ML estimates (not simulated directly).

ML-r2SCAN meta-GGA run on TiPt₁₂Ga₃ in #123 finished: modulus of elasticity in shear = 86 GPa